Surrogate-model predictions

Task: estimate the surrogate HSE result for the iron-selenium pair (Fe$_\text{Hf}$–Se$_\text{O}$) in monoclinic hafnia.
Answer: pair binding energy for (Fe$_\text{Hf}$-Se$_\text{O}$)$^{2-}$ formed from Fe$_\text{Hf}^{2-}$ + Se$_\text{O}^{0}$ (energy cost of separating the pair) 0.9 eV

Task: estimate the ML-HSE result for the chromium-lithium pair (Cr$_\text{i}$–Li$_\text{i}$) in alpha-quartz silica (remark: shallow levels aren't counted).
Answer: (2+/+) double donor level above the valence band 3.39 eV

Task: estimate the ML-HSE result for the indium-scandium pair (In$_\text{Hf}$–Sc$_\text{Hf}$) in ordered Hf$_{0.5}$Zr$_{0.5}$O$_2$ [Pc] (ordered alloy).
Answer: pair binding energy for (In$_\text{Hf}$-Sc$_\text{Hf}$)$^{2-}$ formed from In$_\text{Hf}^{-}$ + Sc$_\text{Hf}^{-}$ (energy cost of separating the pair) -0.13 eV

Q: What does estimated HSE give for the cadmium-selenium pair (Cd$_\text{C}$–Se$_\text{Si}$) in 4H-silicon carbide?
A: The pair binding energy for neutral pair from neutral constituents (energy cost of separating the pair) is 4.12 eV.

Q: What does ML-HSE give for the molybdenum-nickel pair (Mo$_\text{W}$–Ni$_\text{i}$) in 2H-tungsten diselenide?
A: The pair binding energy for Fermi level at the conduction band minimum (energy cost of separating the pair) is -0.05 eV.

Q: What does ML-predicted r²SCAN give for C migration by the interstitial mechanism in SnO2 [P42/mnm] (rutile, charge -2)?
A: The migration barrier is 1.67 eV.

Task: estimate the estimated r²SCAN result for tungsten diffusing interstitially in bixbyite indium(III) oxide [Ia$\bar{3}$] (3+ charge state).
Answer: migration barrier 1.66 eV

Task: estimate the ML-predicted HSE result for the calcium-tungsten pair (Ca$_\text{Ga}$–W$_\text{In}$) in InGaZnO$_4$ (IGZO) [P2/m] (ordered alloy).
Answer: pair binding energy for (Ca$_\text{Ga}$-W$_\text{In}$)$^{0}$ formed from Ca$_\text{Ga}^{-}$ + W$_\text{In}^{+}$ (energy cost of separating the pair) 0.4 eV

Task: estimate the ML-predicted HSE result for the chlorine-carbon pair (Cl$_\text{As}$–C$_\text{i}$) in zinc-blende aluminum arsenide.
Answer: pair binding energy for Fermi level at the conduction band minimum (energy cost of separating the pair) 1.49 eV

Q: What does estimated HSE give for C on B's site next to Sc on B's site in h-BN [P63/mmc]?
A: The pair binding energy for (C$_\text{B}$-Sc$_\text{B}$)$^{+}$ formed from C$_\text{B}^{+}$ + Sc$_\text{B}^{0}$ (energy cost of separating the pair) is 0.74 eV.

Q: What does estimated r²SCAN give for Hf migration by the vacancy mechanism in Si [Fd-3m] (diamond-cubic, on Si's site, paired with a vacancy of Si, charge +1)?
A: The migration barrier is 2.24 eV.

Task: estimate the estimated HSE result for Mn on Ga's site next to Nb on Ga's site in wurtzite GaN [P63mc] (remark: shallow levels aren't counted).
Answer: (2+/+) double donor level above the valence band 0.71 eV

Task: estimate the surrogate HSE result for the iron-tantalum pair (Fe$_\text{Al}$–Ta$_\text{Al}$) in sapphire (aluminum oxide) (remark: shallow levels aren't counted).
Answer: (3+/2+) triple donor level above the valence band 0.23 eV

Q: What does ML-HSE give for the silver-nitrogen pair (Ag$_\text{Al}$–N$_\text{i}$) in w-aluminum nitride?
A: The pair binding energy for neutral pair from neutral constituents (energy cost of separating the pair) is 2.83 eV.

Q: What does estimated HSE give for the chlorine-manganese pair (Cl$_\text{S}$–Mn$_\text{Mo}$) in 2H-molybdenum disulphide (remark: shallow levels aren't counted)?
A: The (0/-) acceptor level above the valence band is 1.34 eV.

Q: What does ML-HSE give for Ca on Ga's site next to Si on Ga's site in β-Ga2O3 [C2/m]?
A: The pair binding energy for (Ca$_\text{Ga}$-Si$_\text{Ga}$)$^{+}$ formed from Ca$_\text{Ga}^{0}$ + Si$_\text{Ga}^{+}$ (energy cost of separating the pair) is 0.33 eV.

Q: What does estimated r²SCAN give for hafnium diffusing interstitially in wurtzite beryllium oxide [P6$_3$mc] (2+ charge state)?
A: The migration barrier is 1.88 eV.

Q: What does ML-estimated HSE give for boron-vacancy-assisted migration of boron-site zirconium in zinc-blende boron arsenide [F$\bar{4}$3m] (2- charge state)?
A: The migration barrier is 3.8 eV.

Q: What does surrogate HSE give for the hafnium-tantalum pair (Hf$_\text{Cu}$–Ta$_\text{Cu}$) in cuprite copper(I) oxide?
A: The pair binding energy for Fermi level at the conduction band minimum (energy cost of separating the pair) is 0.24 eV.

Task: estimate the surrogate HSE result for the germanium-nickel pair (Ge$_\text{Zr}$–Ni$_\text{i}$) in baddeleyite (zirconium dioxide) (remark: shallow levels aren't counted).
Answer: (2+/+) double donor level above the valence band 2.18 eV

Task: estimate the ML-predicted HSE result for Si on Ti's site next to Zn on Ti's site in anatase TiO2 [I41/amd].
Answer: pair binding energy for Fermi level at the conduction band minimum (energy cost of separating the pair) 0.25 eV

Task: estimate the ML-HSE result for the germanium-sulfur pair (Ge$_\text{Ga}$–S$_\text{P}$) in zinc-blende gallium phosphide (remark: shallow levels aren't counted).
Answer: (2+/0) transition level above the valence band 1.8 eV

Task: estimate the ML-estimated HSE result for Al on Zn's site next to interstitial Cl in wurtzite ZnO [P63mc].
Answer: pair binding energy for neutral pair from neutral constituents (energy cost of separating the pair) -0.62 eV

Q: What does surrogate HSE give for Br migration by the interstitial mechanism in GeO2 [P42/mnm] (rutile, charge -1)?
A: The migration barrier is 0.36 eV.